tetragonal Ta$_{5}$Nb$_{4}$Pd (P4/mmm, no. 123) | ML-r2SCAN meta-GGA | electron-phonon resistivity at 300 K 27 uOhm cm
hexagonal LiPtIn (P-62m, no. 189) | ML-r2SCAN meta-GGA | electron-phonon resistivity at 300 K 14 uOhm cm